Learned estimates of DFT results

When Si2Ni3GeS9 (Pbcn, No. 60) is calculated with ML-HSE06, the predicted VBM–CBM gap is 2.31 eV.
When Hf21.3Al10.6Zn4.8O63.3 glass is calculated with ML-r²SCAN+rVV10 (remark: a learned potential made the glass), the Young's modulus of elasticity is 146 GPa.
We ran ML-r²SCAN+rVV10 on amorphous Zn59In29Si12 oxide (remark: a learned potential made the glass) and found that its energy of formation ΔE_f is -1.84 eV atom⁻¹.
When non-crystalline NiTiP (atomic ratio Ni:Ti:P = 86:4:10) is calculated with ML-r2SCAN (remark: a learned potential made the glass; the modulus is about 15% above a fully relaxed glass's), the Young's modulus of elasticity is 124 GPa.